ML-HSE06+SOC gives the InAs0.25P0.75/Al0.375Ga0.625As interface on a (001) InP substrate (remark: this method failed a lab check) a valence band offset Ev(InAs0.25P0.75) − Ev(Al0.375Ga0.625As) of -0.2 eV.
ML-HSE06+SOC gives In0.3125Ga0.6875P/In0.875Al0.125As0.1875P0.8125 on InP(001) (remark: this method failed a lab check) a valence band offset Ev(In0.3125Ga0.6875P) − Ev(In0.875Al0.125As0.1875P0.8125) of 0.2 eV.
ML-HSE06+SOC predicts that AlAs0.6875P0.3125/GaP on AlP(001) (remark: this method failed a lab check) has a valence band offset Ev(AlAs0.6875P0.3125) − Ev(GaP) of -0.1 eV.
ML-HSE06+SOC gives AlAs/In0.1875Al0.3125Ga0.5As on InP(001) (remark: this method failed a lab check) a valence band offset Ev(AlAs) − Ev(In0.1875Al0.3125Ga0.5As) of -0.3 eV.
ML-HSE06+SOC predicts that the In0.3125Al0.6875As/ZnSe interface on a (001) InP substrate (remark: this method failed a lab check) has a valence band offset Ev(In0.3125Al0.6875As) − Ev(ZnSe) of 0.5 eV.
ML-HSE06+SOC gives the In0.625Ga0.375As0.6875P0.3125/In0.875Ga0.125As0.125P0.875 interface on a (001) InP substrate (remark: this method failed a lab check) a valence band offset Ev(In0.625Ga0.375As0.6875P0.3125) − Ev(In0.875Ga0.125As0.125P0.875) of 0.3 eV.
ML-HSE06+SOC predicts that the InAs0.9375Sb0.0625/In0.375Al0.5Ga0.125As0.5Sb0.5 interface on a (001) GaSb substrate (remark: this method failed a lab check) has a valence band offset Ev(InAs0.9375Sb0.0625) − Ev(In0.375Al0.5Ga0.125As0.5Sb0.5) of -0.1 eV.
ML-HSE06+SOC predicts that the Si0.8125Ge0.1875/Ge interface on a (001) Si0.75Ge0.25 substrate (remark: this method failed a lab check) has a valence band offset Ev(Si0.8125Ge0.1875) − Ev(Ge) of -0.8 eV.
ML-HSE06+SOC gives the In0.4375Ga0.5625As/In0.3125Al0.6875As0.5P0.5 interface on a (001) In0.25Al0.75As substrate (remark: this method failed a lab check) a valence band offset Ev(In0.4375Ga0.5625As) − Ev(In0.3125Al0.6875As0.5P0.5) of 0.6 eV.
ML-HSE06+SOC predicts that the In0.1875Al0.8125As0.375Sb0.625/In0.25Al0.75As0.25Sb0.75 interface on a (001) InP substrate (remark: this method failed a lab check) has a valence band offset Ev(In0.1875Al0.8125As0.375Sb0.625) − Ev(In0.25Al0.75As0.25Sb0.75) of -0.2 eV.
ML-HSE06+SOC gives the Al0.4375Ga0.5625P0.6875Sb0.3125/InP interface on a (001) GaAs substrate (remark: this method failed a lab check) a valence band offset Ev(Al0.4375Ga0.5625P0.6875Sb0.3125) − Ev(InP) of 0.3 eV.
ML-HSE06+SOC gives Hg0.6875Zn0.1875Cd0.125S0.1875Te0.8125/Hg0.375Cd0.625S0.25Te0.75 on CdTe(001) (remark: this method failed a lab check) a valence band offset Ev(Hg0.6875Zn0.1875Cd0.125S0.1875Te0.8125) − Ev(Hg0.375Cd0.625S0.25Te0.75) of 0.2 eV.
ML-HSE06+SOC predicts that the Hg0.125Cd0.875S0.25Se0.75/MgS0.3125Te0.6875 interface on a (001) CdSe0.875Te0.125 substrate (remark: this method failed a lab check) has a valence band offset Ev(Hg0.125Cd0.875S0.25Se0.75) − Ev(MgS0.3125Te0.6875) of -0.1 eV.
ML-HSE06+SOC predicts that the Si0.84375Ge0.09375Sn0.0625/In0.125Al0.875As0.375P0.625 interface on a (001) Ge0.9Sn0.1 substrate (remark: this method failed a lab check) has a valence band offset Ev(Si0.84375Ge0.09375Sn0.0625) − Ev(In0.125Al0.875As0.375P0.625) of 0.7 eV.
ML-HSE06+SOC predicts that the AlAs0.0625Sb0.9375/In0.4375Al0.5625As0.1875P0.8125 interface on a (001) In0.125Al0.875As substrate (remark: this method failed a lab check) has a valence band offset Ev(AlAs0.0625Sb0.9375) − Ev(In0.4375Al0.5625As0.1875P0.8125) of 1.2 eV.
ML-HSE06+SOC predicts that the GaAs/Al0.125Ga0.875P interface on a (110) GaP substrate (remark: this method failed a lab check) has a valence band offset Ev(GaAs) − Ev(Al0.125Ga0.875P) of 0.9 eV.